Estimated by a model fitted to DFT

Calculations on tungsten incorporated on the hafnium sublattice complexed with arsenic incorporated on the hafnium sublattice in monoclinic hafnia with ML-predicted hybrid DFT (HSE06) (remark: shallow levels aren't counted) yield a (3+/2+) defect level above the top of the valence band of 2.77 eV. With ML-estimated hybrid DFT (HSE06), we obtain for a native carbon interstitial complexed with silver incorporated on the carbon sublattice in 4H-silicon carbide (P63mc) an Eb (EF at the VBM, positive = bound) of 1.66 eV.